# Estimates from a network trained on simulations

formula & space group & theory & static permittivity \\
\hline
ordered Zn$_{0.8}$Hg$_{0.2}$S & No. 160 & ML-r2SCANh & 9.9 \\
AcRuSeBr$_{4}$ & No. 4 & ML-r2SCAN and r2SCAN+rVV10 & 9.9 \\
Mg6CrPPd3O16 & Cm & ML-r2SCAN+U, with HSE06's ε∞ & 10.9 \\
BaSr$_{8}$As$_{6}$ & No. 148 & ML-DFT (r2SCAN) & 15.9 \\
Tm3CdAlS7 & P63 & ML-r2SCAN and HSE06 & 15.6 \\
LiCuInI$_{3}$ & No. 140 & ML-DFT (r2SCAN) & 28.4 \\
Na$_{4}$LiCo$_{3}$O$_{8}$ & No. 1 & ML-r2SCAN+U and HSE06 & 10.3 \\
Ba2V2O7 & C2/m & ML-hybrid DFT (HSE06) & 9.1 \\